Surrogate-model predictions

Al(111) on C54-structured TiSi₂(010) by ML-r2SCAN+rVV10 (remark: this method has passed no lab check, and failed one on pairs that react) → interfacial cleavage energy 2.3 J m⁻²